Surrogate-model predictions for possibly hypothetical materials (not calculations)

When V2Ru5SiB2 (P4/mbm) is calculated with ML-r2SCAN, the E_form is -0.54 eV per atom.
We ran an ML model of a dielectric-dependent hybrid + spin-orbit coupling on the BiAl0.25Sc0.75O3/sodium tantalate heterojunction on a (001) BiAl0.25Sc0.75O3 substrate (remark: this method failed a lab check) and found that its valence band offset ΔEv (positive if lower in the second layer) is 1.02 eV.
We ran ML-r2SCAN, quasi-harmonic to first order on CaYFeO4 (P4/nmm) and found that its mean linear thermal expansion coefficient at 300 K from r2SCAN is 11.2 ppm/K.
We ran ML-r2SCAN+U on Cu11Mn13O32 (R3) and found that its incompressibility is 178 GPa.
When amorphous Zn0.6Ho0.4Se1.2 on GaN is calculated with ML-r2SCAN with hybrid band edges (remark: a learned potential made the glass; this method failed a lab check; 4f levels left out), the conduction band offset (insulator relative to the semiconductor) is 0.85 eV.
We ran ML-r2SCAN+rVV10 on Al0.43Sr0.41K0.16O1.135 glass (remark: a learned potential made the glass) and found that its mass density is 3.57 g/cc.
We ran ML-r2SCAN on Ge0.04Sb0.24S0.72 glass (remark: a learned potential made the glass) and found that its dielectric constant κ (static) is 13.2.
When the (0001) surface of PdCu9Si2 (P-3m1) is calculated with ML-RPBE, the Ead of H using RPBE is -0.06 eV.
When BaLa3Se4 (110) (Cmmm) is calculated with ML-r2SCAN+rVV10, the WF is 2.74 eV.
When C4H12Co2N2O8P2 (P-1) is calculated with ML-r2SCAN+U+rVV10, the estimated band-gap energy is 3.45 eV.
We ran ML-r2SCAN+rVV10 on the Hf3Te2 (001) (I4/mmm)/strontium cyanamide (01-12) (R-3m) interface (remark: this method failed a lab check) and found that its work of interfacial separation is 0.32 J m⁻².
When Tl3ScO3 (P6_3/m) is calculated with ML-r2SCAN (remark: without LO-TO splitting), the highest-frequency Γ mode without LO–TO splitting is 578 cm-1.